Rough figures, taken from calculations and perturbed at random

4H-SiC, F interstitial beside B substituting for C / approximate HSE06 / complex binding energy for total charge 0: 1.49 eV
polar orthorhombic HfO2, N in place of one O atom beside an Al_Hf substitution / approximate HSE06 (remark: Al_Hf–N_O(+4) has rearranged away from the named sites; the host may rearrange around N_O(+5); N_O(+5) may not be converged) / binding energy (positive if they attract) (Al_Hf(-1) + N_O(+5) → Al_Hf–N_O(+4)): 3.1 eV